SrSb2Te3Se (space group P21/m, No. 11) | ML-DFT (LDA) | modulus of rigidity (G) 18.7 GPa
ErInO3 (space group Imm2, No. 44) | ML-DFT (r2SCAN) | modulus of rigidity (G) 57 GPa
LaAg3Al2 (space group Cmmm, No. 65) | ML-DFT (r2SCAN) | modulus of rigidity (G) 46.3 GPa
YNiGeC2 (space group P4/nmm, No. 129) | ML-DFT (r2SCAN) | modulus of rigidity (G) 88 GPa
Nb6FeCoSe12 (space group R-3, No. 148) | ML-DFT (r2SCAN) | modulus of rigidity (G) 44.1 GPa
CeCaAu2Ge2 (space group Pm, No. 6) | ML-DFT (r2SCAN) | modulus of rigidity (G) 37.2 GPa
HoMgAlIr4Au (space group P-3, No. 147) | ML-DFT (r2SCAN) | modulus of rigidity (G) 76 GPa
La5RhTe4 (space group P4/nmm) | ML-r2SCAN+rVV10 | modulus of rigidity (G) 25.8 GPa
BiScTaO6 (space group Pm, No. 6) | ML-DFT (r2SCAN) | modulus of rigidity (G) 72 GPa
ordered WS0.5Se1.5 (space group R3m, No. 160) | ML-r2SCAN+rVV10 | modulus of rigidity (G) 39.4 GPa
Ba2AlNbO6 (space group P21/c) | ML-DFT (r2SCAN) | modulus of rigidity (G) 93 GPa
ordered Si0.5Ge0.5B5N (space group P-6m2, No. 187) | ML-DFT (r2SCAN) | modulus of rigidity (G) 151 GPa
AlMgH4 (space group Cmcm, No. 63) | ML-r2SCAN+rVV10 | modulus of rigidity (G) 21.3 GPa
KHfBeCu4S5 (space group P1, No. 1) | ML-r2SCAN+rVV10 | modulus of rigidity (G) 23.4 GPa
TeMo8Cl11F16 (space group P-421m, No. 113) | ML-r2SCAN+U+rVV10 | modulus of rigidity (G) 11.3 GPa
Zr3P3H3Se4O12F8 (space group Pc) | ML-r2SCAN+rVV10 | modulus of rigidity (G) 14.2 GPa
La5Pu5Mg10Ga4 (space group R3m) | ML-DFT (r2SCAN) | modulus of rigidity (G) 26.3 GPa
Mo2Co2AlSi (space group Cmcm, No. 63) | ML-DFT (r2SCAN) | modulus of rigidity (G) 136 GPa
Cs2LaNdTe2S2 (space group R3m, No. 160) | ML-DFT (r2SCAN) | modulus of rigidity (G) 19.1 GPa
LaHfGe3 (space group P63/mmc, No. 194) | ML-DFT (r2SCAN) | modulus of rigidity (G) 62 GPa
La3Y3Ta3As3S7 (space group Imm2, No. 44) | ML-r2SCAN+rVV10 | modulus of rigidity (G) 55 GPa
Zr2VAgN (space group P4/mmm) | ML-DFT (r2SCAN) | modulus of rigidity (G) 85 GPa
Sr3Zn4Ag2Ge3Au2 (space group C2) | ML-DFT (r2SCAN) | modulus of rigidity (G) 25.4 GPa
SrCoIn2Ta (space group I4mm, No. 107) | ML-DFT (r2SCAN) | modulus of rigidity (G) 33.3 GPa
Zr3Sc2Rh3C4 (space group R32, No. 155) | ML-DFT (r2SCAN) | modulus of rigidity (G) 78 GPa
Mg3TeSe2 (space group Cc, No. 9) | ML-DFT (r2SCAN) | modulus of rigidity (G) 16.5 GPa
Zr2Ni2In (space group Cmmm, No. 65) | ML-DFT (PBEsol) | modulus of rigidity (G) 53 GPa
La12Y2InGe3Au10 (space group P4/m, No. 83) | ML-DFT (r2SCAN) | modulus of rigidity (G) 22.0 GPa
SrWTeO5H2 (space group Amm2) | ML-DFT (r2SCAN) | modulus of rigidity (G) 27.2 GPa
CaYMn2Sr4 (space group Amm2) | ML-DFT (r2SCAN) | modulus of rigidity (G) 10.7 GPa
SrWO4 (space group I41/amd, No. 141) | ML-DFT (r2SCAN) | modulus of rigidity (G) 21.0 GPa
Th5Sn3 (space group C2) | ML-DFT (r2SCAN) | modulus of rigidity (G) 34.7 GPa